Machine-learning estimates, not calculations

ZnO (zinc oxide), Ag at the Zn position adjacent to B at the Zn position / surrogate DFT-HSE06 / binding energy Eb (energy released on pairing) for EF at midgap: 0.78 eV